Machine-learning estimates for known or invented materials (not first-principles results):

Crystal, Symmetry, Case, Theory, EA [eV]
(010) CuIr4PdO11 surface, P-1, from the bulk band edges, ML-r²SCAN, 5.99
(100) bismuth silicon oxide surface, I23, from the bulk band edges, ML-HSE06, 2.38
GeC, F-43m, "(100) surface, from the bulk band edges", ML-HSE06, 3.87
(100) strontium nitride fluoride surface, Fd-3m, from the bulk band edges, ML-HSE06, 0.54
(101) Y2MgS4 surface, Pnma, from the bulk band edges, ML-HSE06, 3.18
(11-20) HgBe4S5 surface, R3m, from the bulk band edges, ML-HSE06, 3.43
SiV4O12, C2, "(001) surface, from the bulk band edges", ML-HSE06, 5.96
(110) ZnBi2 surface, I4122, from the bulk band edges, ML-HSE06, 4.10